Machine-learning estimates, not calculations

Formula, Symmetry, Case, Functional, Result
SiC, -, "As interstitial, q = +2, 4H", ML-estimated r2SCAN, migration barrier 2.27 eV
zinc-blende GaP, -, As on P moving with a neighbouring V_P with charge +1, ML-r2SCAN, activation energy for migration 2.72 eV
La2O3, P-3m1, "Si_O with a neighbouring V_O in the +2 charge state, hexagonal", ML-HSE06, migration barrier 1.79 eV
C, Fd-3m, "B migration by the interstitial mechanism, diamond-cubic, charge -2", estimated HSE06, migration enthalpy 2.46 eV
Sc2O3, Ia-3, "substitutional Li on the Sc sublattice diffusing with a Sc vacancy, q = -5, bixbyite", surrogate r2SCAN, migration barrier 1.78 eV
AlAs, F-43m, "diffusing Ni interstitials carrying total charge +1, zinc-blende", surrogate HSE06, activation energy for migration 0.34 eV
AlN, P63mc, "0 state of interstitial Se, wurtzite", ML-estimated r2SCAN, migration barrier 1.44 eV
zinc-blende BAs, -, "interstitial Pt, q = +2", estimated HSE06, migration energy 1.85 eV
ZnSe, F-43m, "Ti migration by the vacancy mechanism, zinc-blende, on Zn's site, paired with a vacancy of Zn, charge 0", surrogate r2SCAN, rate-limiting migration barrier 1.55 eV